TaGe2 on 3C-SiC(001) | ML-DFT-r2SCAN | specific interface energy γi: 2.27 J/m^2
Cmcm InPO4(011) on I4/mmm La2O2Te(103), fit 4 | ML-r2SCAN+rVV10 (remark: this method failed a lab check) | work of separation: 1.16 J/m^2
AlYK6F12 (P-1), F vacancy defect (Vac(F)) | ML-DFT-HSE06 (remark: further charges may be stable) | charge-state transition level (+/0) referenced to the VBM: 6.82 eV
NiNbNpRb2Br4F10(111) surface (C2/m) | ML-r2SCAN+rVV10 | specific surface energy: 0.22 J/m^2
glassy Hf31.1Mg2.1La1O65.8 | ML-r2SCAN+rVV10 (remark: a learned potential made the glass) | volumetric mass density: 9.17 g/cm3
glassy Y17.8Si12.2Sr9.5O60.6 | ML-DFT-HSE06 (remark: a learned potential made the glass) | predicted Eg including tail states: 5.23 eV
W2Y3N2(20-23) surface (P-6m2) | ML-DFT-r2SCAN | specific surface energy: 1.69 J/m^2
Sn4Al3Ti9Y10C6 (C2/m) | ML-DFT-r2SCAN | modulus of elasticity in shear: 67 GPa